# Output of a DFT surrogate for known or invented materials (not calculations)

Formula & Space group & Case & Functional & Remark & Result \\
\hline
Hf$_4$Ta$_4$B$_7$CN$_4$ & R3m & - & ML-r²SCAN & - & phonon-limited resistivity at 300 K 26.7 μΩ cm \\
Ba3NbF10 & Ibam & - & ML-HSE & - & predicted band gap 2.61 eV \\
amorphous Bi$_{53}$Si$_{16}$Te$_{31}$ & - & - & ML-r2SCAN+rVV10 & a learned potential made the glass & density 6.41 g/cm³ \\
Li$_2$Zr$_2$CuAuS$_6$ & C2/c & temperature: 300 & ML-r²SCAN & - & mean lattice thermal conductivity with one isotope of each element at 300 K by the Boltzmann equation in r2SCAN 1.11 W/(m K) \\
orthorhombic bismuth niobate (010) on a rhombohedral La$_4$Ti$_3$O$_{12}$ (0001) substrate & - & - & ML-r2SCAN+rVV10 with HSE06 band edges & - & valence offset (film less substrate) 0.04 eV \\
TaTcTe & P21/m & (001) surface & ML-r²SCAN & - & surface energy 0.09 J/m² \\
Al$_2$GaTe$_3$Pt$_{15}$ & P4/m & - & ML-r²SCAN & - & plasma frequency 2.48 eV \\
silver (111) in contact with magnesium diboride (10$\bar{1}$1) & - & - & ML-r2SCAN+rVV10 & this method failed a lab check & work of separation 2.02 J/m² \\
Ag$_3$PtSbTe$_4$ & Pbca & - & ML-r2SCAN+rVV10 & - & shear modulus 16.0 GPa \\
amorphous As$_{31}$Ga$_{24}$Se$_{22}$Te$_{23}$ & - & - & ML-HSE & a learned potential made the glass & predicted gap without tail states 1.79 eV \\
CaCrF$_7$ & P2$_1$/c & - & ML-r2SCAN+U & - & electron effective mass 14.7 electron masses \\
BaCr$_2$O$_4$ & Pmmn & - & ML-r2SCAN+U & - & mean linear thermal expansion at 300 K 6.8 ppm/K \\